Surrogate-model predictions

With ML-predicted r²SCAN+rVV10, we obtain for the delafossite PtCoO2(01-12)/rhombohedral RbLuSe2(0001) interface (remark: this method failed a lab check: work of separation) a work of interfacial separation of 0.47 J/m². Calculations on I41/amd NbBO4(110) on R-3m B6O(10-11) with ML-predicted r²SCAN+rVV10 yield a work of interfacial separation of 3.33 J/m². With ML-predicted r²SCAN+rVV10, we obtain for the orthorhombic Gd3NbO7(010)/rhombohedral RbLaO2(10-14) interface a work of interfacial separation of 1.16 J/m². Calculations on P63/mmc Ru(10-11) on Pnma ZrPtGe(001) with ML-predicted r²SCAN+rVV10 yield a work of interfacial separation of 4.39 J/m². Calculations on the rhombohedral TlSbTe2(0001)/hexagonal WSe2(0001) interface with ML-predicted r²SCAN+rVV10 yield a work of interfacial separation of 0.25 J/m². With ML-predicted r²SCAN+rVV10, we obtain for Fm-3m LaTe(100) on F-43m AlP(110) (remark: this method failed a lab check: work of separation) a work of interfacial separation of 0.8 J/m². With ML-predicted r²SCAN+rVV10, we obtain for Pm-3m LuPd(110) on P6222 NbGe2(0001) a work of interfacial separation of 2.79 J/m². With ML-predicted r²SCAN+rVV10, we obtain for the tetragonal Ta2Ni(101)/cubic CaO(100) interface (remark: this method failed a lab check: work of separation) a work of interfacial separation of 1.51 J/m². Calculations on the cubic MgRh2O4(111)/tetragonal MgSiAs2(100) interface with ML-predicted r²SCAN+rVV10 yield a work of interfacial separation of 2.89 J/m². With ML-predicted r²SCAN+rVV10, we obtain for P63mc CdS(0001)A on P-3m1 CaCd2P2(0001) a work of interfacial separation of 0.74 J/m². With ML-predicted r²SCAN+rVV10, we obtain for the orthorhombic PtSi(101)/fcc Cu(111) interface a work of interfacial separation of 3.01 J/m². With ML-predicted r²SCAN+rVV10, we obtain for the tetragonal AgGaSe2(101)/monoclinic LaNbO4(22-1) interface a work of interfacial separation of 0.65 J/m². With ML-predicted r²SCAN+rVV10, we obtain for the rhombohedral KPrS2(10-14)/tetragonal Pr2O2Te(103) interface a work of interfacial separation of 0.91 J/m². With ML-predicted r²SCAN+rVV10, we obtain for the rhombohedral RbLuS2(10-14)/tetragonal Bi2O2Se(103) interface a work of interfacial separation of 0.94 J/m². Calculations on the rock-salt PaAs(100)/fcc Cu(111) interface with ML-predicted r²SCAN+rVV10 yield a work of interfacial separation of 2.23 J/m². With ML-predicted r²SCAN+rVV10, we obtain for the antifluorite Ir2P(100)/fcc Ag(100) interface a work of interfacial separation of 3.07 J/m².